Estimated by a model fitted to DFT

Task: estimate the estimated r2SCAN+rVV10 result for the YGa2 (10-11)/Ag2SO4 (011) interface (remark: this method failed a lab check: work of separation).
Answer: separation work 1.81 J/m^2

Task: estimate the estimated r2SCAN+rVV10 result for Pnma Ir2Si(001) on P-3m1 Rb2PtC2(10-10) (remark: this method failed a lab check: work of separation).
Answer: separation work 0.68 J/m^2

Task: estimate the estimated r2SCAN+rVV10 result for the HgIn (10-14)/Ni3Sn4 (20-1) interface.
Answer: separation work 1.82 J/m^2

Task: estimate the estimated r2SCAN+rVV10 result for Pnma GdScO3(100) on R-3m KErTe2(10-14).
Answer: separation work 0.81 J/m^2

Q: What does estimated r2SCAN+rVV10 give for the Tb (10-10)/NiB (010) interface?
A: The separation work is 3.32 J/m^2.

Task: estimate the estimated r2SCAN+rVV10 result for Fd-3m LaRh2(111) on P63/mmc Ti3SiC2(0001).
Answer: separation work 3.95 J/m^2

Task: estimate the estimated r2SCAN+rVV10 result for La (111) deposited on tetragonal zirconia-type HfO2 (101) (remark: this method failed a lab check: a work of adhesion's change between two substrates).
Answer: ideal work of separation (W_sep) 1.45 J/m^2

Q: What does estimated r2SCAN+rVV10 give for TiN (001) deposited on ZnAl2O4 (001) (remark: this method failed a lab check: a work of adhesion's change between two substrates)?
A: The ideal work of separation (W_sep) is 2.35 J/m^2.

Task: estimate the estimated r2SCAN+rVV10 result for the Ti3AlC (111)/TaP (101) interface.
Answer: separation work 3.93 J/m^2

Q: What does estimated r2SCAN+rVV10 give for the LaPd3 (100)/Pr2O2Se (0001) interface (remark: this method failed a lab check: work of separation)?
A: The separation work is 1.42 J/m^2.

Q: What does estimated r2SCAN+rVV10 give for Pm-3m TmTl(110) on R-3m Bi2GeTe4(0001) (remark: this method failed a lab check: work of separation)?
A: The separation work is 1.22 J/m^2.

Task: estimate the estimated r2SCAN+rVV10 result for the TaSe3 (001)/Pt2Si (112) interface.
Answer: separation work 1.05 J/m^2

Task: estimate the estimated r2SCAN+rVV10 result for the MgAg (110)/SrMg (110) interface.
Answer: separation work 1.45 J/m^2

Task: estimate the estimated r2SCAN+rVV10 result for the BP (110)/cubic CdSe (110) interface.
Answer: separation work 0.7 J/m^2

Task: estimate the estimated r2SCAN+rVV10 result for Pt (001) deposited on ZnF2 (110) (remark: this method failed a lab check: a work of adhesion's change between two substrates).
Answer: ideal work of separation (W_sep) 0.63 J/m^2

Task: estimate the estimated r2SCAN+rVV10 result for the LaZn (110)/CeO2 (110) interface (remark: this method failed a lab check: work of separation).
Answer: separation work 2.81 J/m^2